Machine-learning estimates, not calculations

Compound	Symmetry	Case	Theory	Remark	ε(3+/2+) − Ev [eV]
alpha-aluminum(III) oxide	R-3c, No. 167	F(O)-Ta(Al)	ML-estimated HSE	shallow levels aren't counted	4.13